Approximate values from a learned model for materials that may not exist

crystal	space group	theory	estimated band gap [eV]
CuPtSbS3	P212121	ML-DD-r²SCANH with spin-orbit coupling	1.01
Ti4O7	P1	ML-HSE06	1.26
AgHg2PaTe4	I-4	ML-HSE06+D3	1.03
LiHfGe2	P4/nmm	ML-HSE06	0.00